All values below are estimates from a machine-learned model of what the named method would give, not calculations or measurements. Some random noise has been added.

The ML-predicted DFT (r2SCAN) number for the segregation energy of an interstitial Na atom at the interface of Si(001) with an overlayer of Er (remark: an idealized interface) is about -1.41 eV.
Within the ML-predicted DFT (r2SCAN) approximation, the segregation energy (best interface site versus semiconductor bulk, negative values favour pile-up) for substitutional Te at the boundary between Si(110) and a film of PdSi (remark: an idealized interface) takes the value -1.90 eV.
We report the ML-predicted DFT (r2SCAN) interfacial dopant segregation energy for a single Cl interstitial at the boundary between Ge(001) and a film of V3Si (remark: an idealized interface) as -3.7 eV.
Turning to Ge substituting for Si at the a-SiO1.22N0.52/Si(001) interface (remark: an idealized interface; a learned potential made the glass), the ML-predicted DFT (r2SCAN) segregation energy (final minus initial energy as the dopant leaves the semiconductor interior for the best interface site) amounts to about -0.4 eV.
As for an interface between Hf2Si and SiGe(001) containing a single Zn interstitial (remark: an idealized interface), the dopant segregation energy (positive if the dopant prefers the semiconductor interior to every interface site) with ML-predicted DFT (r2SCAN) comes out at -2.7 eV.
For the Zn_Si substitutional defect where Mo2C meets SiGe(001) (remark: an idealized interface), the segregation energy per dopant atom expected from ML-predicted DFT (r2SCAN) is -1.0 eV.
